Please note that all values here are machine-learned estimates of the indicated method's results, not actual calculations or measurements. Some random noise has been added.

Within estimated r2SCAN+rVV10, the work of separation for the interface between gold(111) and BaO-terminated cubic perovskite-structured barium zirconate (001) containing 8.0e14 atoms/cm² of fluorine (remark: this method failed a lab check: a work of adhesion's change between two substrates) comes to 0.7 J/m2.
As for a layer of lead(111) on a substrate of B-terminated aluminium diboride-structured tantalum diboride (0001) with 9.4 nitrogen atoms per square nanometre sandwiched between them (remark: this method has passed no lab check, and failed one on pairs that react), the film-substrate work of separation (including relaxation, with the impurity remaining on the surface where it is more stable) with estimated r2SCAN+rVV10 comes out at about 0.54 J/m2.
According to estimated DFT-HSE06, the binding energy (energy released when two neutral defects form a neutral pair) for an extra tungsten atom on the monolayer paired with palladium occupying one Mo site at nearest-neighbour distance in molybdenum disulfide monolayer equals 4.9 eV.
Density functional theory with estimated DFT-HSE06 puts the E_b (neutral pair from neutral constituents, isolated defects minus complex) for the arsenic-yttrium pair (AsGe–YGe) in α-Ge at about 1.9 eV.
The estimated DFT-HSE06 prediction for the binding energy (positive if they attract) (between neutral defects) of Bi on Ga's site next to interstitial N in zinc-blende GaP (F-43m) is about 1.53 eV.
We report the estimated DFT-HSE06 neutral binding energy (referenced to the two isolated neutral defects, positive if pairing is favoured) for the V_W defect in the first coordination shell of zirconium at a site normally held by W in tungsten diselenide monolayer as 0.05 eV.
The binding energy of the complex for neutral defects (energy cost of separating the pair) obtained with estimated DFT-HSE06 for As on Si's site next to Nb on Si's site in diamond cubic Si (Fd-3m) is 1.2 eV.
Property: work of adhesion (energy per area to part the interface into relaxed surfaces, leaving the impurity where the energy is lower); system: the tin(100)/B-terminated aluminium diboride-structured zirconium diboride (0001) junction incorporating 5.3 atoms of carbon per square nanometre (remark: not checked against measurements); estimated DFT-r2SCAN value: about 0.8 J/m2.
With the estimated DFT-r2SCAN functional, the segregation energy (energy change on moving the dopant from inside the semiconductor to its most stable interface site) for one tellurium atom in place of a host Si atom at the silicon(001) face beneath a layer of YNi (relaxed from COD 2106095) (remark: an idealized interface) works out to -2.01 eV.
The estimated DFT-HSE06 data give the E_bind for neutral pair from neutral constituents (positive if bound) for the complex formed by phosphorus at the silicon position and rhenium at the silicon position in zinc-blende Si0.5Ge0.5 (compositionally ordered alloy) as 1.2 eV.
